Provenance: each value below was estimated by a machine-learned model emulating the named method, and none was calculated or measured. Some random noise has been added.

ML-r2SCAN+rVV10 predicts the impurity-modified work of separation for an interface holding titanium at a dose of 8.6e14 cm^-2 between molybdenum(110) and lanthanum oxyorthosilicate (100) (X1 oxyorthosilicate structure) (remark: this method failed a lab check: a work of adhesion's change between two substrates) to be 1.74 J/m2.
The ML-r²SCAN number for the dopant segregation energy (best interface site relative to the semiconductor interior, negative if the interface is preferred) of substitutional tin located at the SiGe(110)/VPt boundary (remark: an idealized interface) is about -0.06 eV.
Question: For titanium monoboride (101) (FeB structure) coated with tantalum(110), with an amount of boron equivalent to 1.00 ML at the boundary (remark: not checked against measurements), what is the work of separation after relaxation in ML-r²SCAN? Answer: 4.83 J/m2.
The short answer is that the ML-r²SCAN dopant segregation energy for substitutional beryllium on the Si site at the interface that SiGe(110) forms with erbium monosulfide (relaxed from COD 1527342) (remark: an idealized interface) is about -0.91 eV.
The short answer is that the ML-r²SCAN dopant segregation energy (positive if the dopant prefers the semiconductor interior to every interface site) for the Ge_Si substitutional defect at the junction of niobium nitride and silicon(100) (remark: an idealized interface) is -0.1 eV.
[ML-HSE] The neutral complex binding energy for an adsorbed silver atom and a single titanium atom replacing W in adjacent positions in the ML tungsten diselenide lattice is about 2.08 eV.
With the ML-HSE functional, the binding energy (neutral pair from neutral constituents, positive if bound) for Pt replacing Si neighboring interstitial Nb in zinc-blende SiGe (ordered alloy structure) works out to 1.82 eV.
ML-HSE puts the binding energy (positive if they attract) (between neutral defects) for Bi on O's site next to interstitial Ru in alpha-SnO (P4/nmm) at 1.1 eV.
The ML-r²SCAN segregation energy per dopant atom for an interstitial zirconium atom where VSn₂ meets germanium(111) (remark: an idealized interface) is -2.1 eV.
The binding energy (positive if they attract) (between neutral defects) obtained with ML-HSE for the (Mo<sub>Ga</sub> + Pt<sub>In</sub>) complex in CuAu-type InGaAs<sub>2</sub> (compositionally ordered alloy) is -0.18 eV.
For substitutional aluminum on the Si site at an interface site in the SiO₁.₂₂N₀.₅₂/silicon(100) stack (remark: an idealized interface; a learned potential made the glass), we find the ML-r²SCAN dopant segregation energy to be -1.2 eV.
Here the association energy for neutral pair from neutral constituents (> 0 is attractive) for Zr at the Cu position complexed with Li at the Cu position in cuprite cuprous oxide is given by ML-HSE as 0.98 eV.
With exchange and correlation described by ML-HSE, the neutral-interstitial binding energy for a cluster of three Ga substituted next to a vacancy in diamond cubic elemental silicon (No. 227) after capturing one sulfur atom in an interstitial position is about 5.8 eV.
Our ML-r²SCAN estimate of the segregation energy (negative when the best interface site is more stable than a site inside the semiconductor) for an interface between TaMoN and germanium(100) containing an extra sodium atom between lattice sites (remark: an idealized interface) is -1.9 eV.
